crystal  space group  system  functional  remark  result
ZrB12/Ga2AsSb(001) stack  -  -  ML-r2SCAN with HSE06 band edges  this method failed a lab check  n-type Schottky barrier height 0.1 eV
Sr4CuRe2O12  R-3m, #166  300 K  ML-r2SCAN+U  -  phonon thermal conductivity of the isotopically pure crystal 1.7 W m-1 K-1